Machine-learning estimates for known or invented materials

At the ML-r2SCAN with hybrid band edges level, a-Ti₀.₆Sr₀.₄O₁.₆ in contact with ML MoSe₂ (remark: a learned potential made the glass; this method failed a lab check) shows a conduction band discontinuity (Ti₀.₆Sr₀.₄O₁.₆ relative to MoSe₂) of 2.16 eV.
At the ML-DFT (r2SCAN) level, the neutral Au vacancy in tetragonal Ag₃AuY₄ (I4/mmm, #139) (μ_Au at the Au-rich limit) shows a formation energy E_f of 2.46 eV.
At the ML-DFT (r2SCAN) level, monoclinic Ga₂O₆SiZn (C2/m, #12) shows an enthalpy of formation of -2.22 eV per atom.
According to ML-r2SCAN+rVV10 with HSE06 band edges, an Yb dopant on a Mg site in monoclinic Mg₂SeTe (Cm, #8) (remark: further charges may be stable) has a charge-state transition level (+1/0) referenced to the VBM of 0.66 eV.
According to ML-r2SCAN+rVV10 with HSE06 band edges, F-43m BeTe(110) on Fd-3m ZnCr2O4(100) has a barrier height for holes going from BeTe to ZnCr₂O₄ of 2.11 eV.
At the ML-DFT (r2SCAN) level, HfSi/AlGaN₂(0001) shows an interface energy of 0.65 J m-2.
According to ML-r2SCAN+rVV10, C10H10F6N2PPd (P-1) has a G-modulus of 6.2 GPa.
At the ML-DFT (r2SCAN) level, the monoclinic Ca₂Hg₂Ni₃Pd₉Sb₈ (201̄) surface (P2/m, #10) shows a workfunction of 4.31 eV.
At the ML-DFT (r2SCAN) level, the tetragonal Nb₂Os₄SnZn (312) surface (P4/mmm, #123) shows a workfunction of 4.25 eV.
According to ML-DFT (r2SCAN), rhombohedral sodium cobalt oxide (R3̄m, #166) (temperature: 300) has an average LTC at 300 K excluding isotope scattering, from r2SCAN Boltzmann transport calculations of 44 W/m-K.
According to ML-r2SCAN+rVV10, the SrHg(100)/Ti₃AlC(100) interface (remark: this method failed a lab check) has a W_sep of 1.96 J m-2.
At the ML-DFT (r2SCAN) level, tetragonal Hf₄Pd₃Rh (P4/mmm, #123) shows a G-modulus of 37.1 GPa.